Approximate values: calculated results with some random noise added.

Going by approximate HSE06 + SOC, the valence band step from the second layer to the first layer for the In$_{0.4375}$Al$_{0.5625}$As$_{0.0625}$P$_{0.9375}$/Ga$_{0.5625}$Al$_{0.4375}$As interface on GaAs(001) should be -0.30 eV.
What does approximate HSE06 + SOC give for the segregation energy relative to the bulk of B for Si in the film (site 12, with 4 Ti and 4 Si as neighbours) at a contact of amorphous Ti0.33Si0.67 on Si, sample 1? -0.95 eV.
Using approximate DFT-HSE06, we find that the E$_b$ (positive = bound) for O$_{\mathrm{As}}^{•}$ + V$_{\mathrm{As}}^{•}$ ⇌ (O$_{\mathrm{As}}$-V$_{\mathrm{As}}$)$^{••}$ for O on As's site next to a vacancy of As in zinc-blende GaAs (F-43m) (remark: the host may rearrange around O_As–v_As(+2); O_As–v_As can rearrange into a lower defect; v_As can rearrange into a lower defect) is about 0.24 eV.
Turning to Te in place of Ge or Si at the interface of Si0.75Ge0.25 on Si(001) (1.69×10¹⁴ per cm²) (remark: the alloy is an ordered stand-in), the approximate DFT-HSE06 ΔE (substituting for Si in Si atomic layer 2, relative to the main interface site) amounts to about 0.1 eV.
Method: approximate DFT-HSE06; property: metastable trap depth E$_c$ − E$_t$ (2-/3-); structure: Sr on Hf's site next to Sr on Hf's site in HfO2 (Pca21); value: 3.79 eV.
Evaluating the dopant–vacancy binding energy (positive for a bound pair) for the copper–vacancy pair moving on the gold sublattice in fcc Au with approximate DFT-r2SCAN gives about -0.08 eV.
Note on Hf on Al's site next to Zr on Al's site in α-Al2O3 (R-3c): E$_b$ (positive = bound) for neutral defects with approximate DFT-HSE06 is about 1.15 eV.
For the E$_b$ (positive = bound) for Fermi energy at the conduction band edge of Si on Ga's site next to interstitial O in beta-Ga2O3 (C2/m), approximate DFT-HSE06 yields about 0.87 eV.
For La migration by the interstitial mechanism in HfSiO4 (I41/amd, zircon-type, charge +3), we find the approximate DFT-r2SCAN activation barrier for 3D migration (upper bound) to be 2.46 eV.
The short answer is that the approximate DFT-HSE06 E$_b$ (positive = bound) for neutral defects for a pair made of aluminum-site magnesium and aluminum-site magnesium (Mg$_{\mathrm{Al}}$–Mg$_{\mathrm{Al}}$) in 2H-AlN is 0.31 eV.
In the approximate DFT-HSE06 description of a pair made of gallium-site beryllium and gallium-site magnesium (Be$_{\mathrm{Ga}}$–Mg$_{\mathrm{Ga}}$) in monoclinic Ga$_2$O$_3$, the E$_b$ (positive = bound) for neutral defects is 1.12 eV.
What does approximate DFT-r2SCAN give for the highest transition-state energy among solute hops of the niobium–vacancy pair moving on the aluminum sublattice in fcc Al? 2.19 eV.
The approximate DFT-HSE06 number for the segregation energy E$_{seg}$ from the Si$_{0.5}$Ge$_{0.5}$ interior of Te in place of Ge or Si at the interface of Si0.5Ge0.5 on Si(111) (1.95×10¹⁴ per cm²) (remark: the alloy is an ordered stand-in) is -0.03 eV.
Note on the Bi-on-N substitutional defect at the interface of In$_{0.25}$Ga$_{0.75}$N on (0001)-oriented GaN (2.85×10¹⁴/cm²): E$_{rel}$ (N site, GaN interior, main interface site = 0) with approximate DFT-r2SCAN is 0.73 eV.
Note that the approximate r2SCAN+rVV10 with HSE06 band edges conduction band step from the bottom layer to the top layer for 1L-zirconium trisulfide/1L-copper tungsten sulfide is -0.5 eV.
